# Output of a DFT surrogate for materials that may not exist (not simulated directly)

- ScNiCu₃Bi₃ (Pmmn, orthorhombic): ML-r2SCAN+rVV10 E_f -0.1 eV per atom
- PSe₂ (P2₁/c, monoclinic), temperature: 300: ML-r2SCAN+rVV10 r2SCAN-BTE orientationally averaged lattice thermal conductivity at room temperature in the isotopically pure limit 0.9 W/(m K)
- amorphous Na45Se28Ga27 oxide: ML-r2SCAN+rVV10 (remark: a learned potential made the glass) ΔE_form -1.8 eV per atom
- a-GaGeSiSe (atomic ratio Ga:Ge:Si:Se = 10:11:35:44): ML-r2SCAN+D3 (remark: a learned potential made the glass) estimated band gap Eg excluding band-tail states 1.7 eV
- Cu[Ga(OH)₄]Br (P4/n, tetragonal): ML-HSE optical dielectric constant 3.0
- I4/mcm Mo5Ge3(110) on F-43m BeSe(110): ML-r2SCAN+rVV10 with HSE06 band edges (remark: this method failed a lab check) electron barrier height 1.4 eV
- amorphous SiO₂–HfO₂ dielectric stack incorporating a layer of Cs–Lu–O with cation fractions of 75% Cs and 25% Lu: ML-r²SCAN (remark: a learned potential made the glass; this method failed a lab check; the HfO2 is largely crystalline) Vth change -1.74 V
- Mn₅Si₄Ni₃Mo₂IrPd (P4/nmm, tetragonal): ML-r²SCAN estimated VBM–CBM gap 0.0 eV